Rough figures, taken from calculations and perturbed at random

[approximate HSE06] monoclinic HfO2 [P21/c], N on O's site next to interstitial Cu (remark: the host may rearrange around N_O–Cu_i(+6); N_O–Cu_i(+6) may not be converged): pair binding energy for N_O^{4+} + Cu_i^{2+} → (N_O-Cu_i)^{6+} (isolated defects minus complex) = -1.25 eV
[approximate HSE06] hexagonal La2O3 [P-3m1], diffusion of lanthanum-site gallium via lanthanum vacancies, q = -3: migration energy for two-dimensional diffusion in the (0 0 1) plane = 1.05 eV